crystal; space group; theory; predicted smallest direct gap [eV]
SrScFeO4; C2/c; ML-r²SCAN+U; 2.95